# Values estimated by a neural network for possibly hypothetical materials (not simulated directly)

We ran ML-r2SCAN+rVV10 with HSE06 band edges on half-Heusler VFeSb(100) contacted by hexagonal palladium silicide (112̄1) (remark: this method failed a lab check) and found that its Ec − EF at the interface is 0.64 eV.

We ran ML-r²SCAN on the orthorhombic Sr₂OsC₂ (100) surface [Pnma, no. 62] and found that its surface energy per unit area is 0.77 J/m^2.

We ran ML-HSE on the tetragonal GdZnPO (001) surface [P4/nmm, no. 129] (from the bulk band edges) and found that its ionization potential (IP) is 5.01 eV.

We ran ML-r2SCAN+rVV10 on amorphous Sc32Nb29Hf23Si16 oxide (remark: a learned potential made the glass) and found that its formation energy is -3.34 eV atom⁻¹.